Formula, Symmetry, Functional, Remark, Result
Sn (100)/Ti2N (111) stack, -, ML-r2SCAN+rVV10, this method failed a lab check, work of separation 1.90 J/m²
Mg3In2O4, P-42_1m, ML-r2SCAN, -, energy of formation -2.20 eV per atom
a-As0.64Te0.13Se0.23, -, ML-HSE06, a learned potential made the glass, predicted gap without tail states 1.70 eV
amorphous Ti0.6Ho0.4O1.8 on 4H-SiC, -, ML-r2SCAN with hybrid band edges, a learned potential made the glass; this method failed a lab check; 4f levels left out, electron barrier -0.27 eV